Rough figures, taken from calculations and perturbed at random.

If you need the conduction band lineup (GeSe measured from SnS₂) for 1L-GeSe/1L-SnS₂ (remark: unreliable, as it has next to no gap), approximate r²SCAN+rVV10 with HSE06 band edges gives 1.42 eV.
This section concerns 1L-WS₂/1L-BiTeBr, whose conduction band lineup (WS₂ measured from BiTeBr) in approximate r²SCAN+rVV10 with HSE06 band edges is about 1.58 eV.
For 1L-WSe₂/1L-PbBi₂Te₄, the approximate r²SCAN+rVV10 with HSE06 band edges conduction band lineup (WSe₂ measured from PbBi₂Te₄) is about 1.3 eV.
Modelling 1L-MoₓW₁₋ₓS₂ (x = 0.75)/1L-ZrSSe with approximate r²SCAN+rVV10 with HSE06 band edges, one finds that the conduction band lineup (Mo₀.₇₅W₀.₂₅S₂ measured from ZrSSe) is 1.04 eV.
If you need the conduction band lineup (PtSSe measured from SnSb₂Te₄) for 1L-PtSSe/1L-SnSb₂Te₄, approximate r²SCAN+rVV10 with HSE06 band edges gives about 0.7 eV.
For the conduction band lineup (WSTe measured from MoTeS) for 1L-WSTe/1L-MoTeS (remark: unreliable, as it has next to no gap), the approximate r²SCAN+rVV10 with HSE06 band edges value is about 1.2 eV.
Within approximate r²SCAN+rVV10 with HSE06 band edges, the conduction band lineup (Bi₂Te₂Se measured from MoS₂) for 1L-Bi₂Te₂Se/1L-MoS₂ comes to about -1.17 eV.
What does approximate r²SCAN+rVV10 with HSE06 band edges give for the conduction band lineup (GaS measured from GeH) of GaS on GeH? about -1.1 eV.
For a system consisting of 1L-BiOCl/1L-ZrNBr, the approximate r²SCAN+rVV10 with HSE06 band edges conduction band lineup (BiOCl measured from ZrNBr) is about -0.28 eV.
The approximate r²SCAN+rVV10 with HSE06 band edges result for the conduction band lineup (InSe measured from MoS₂) of 1L-InSe/1L-MoS₂ is about -0.03 eV.
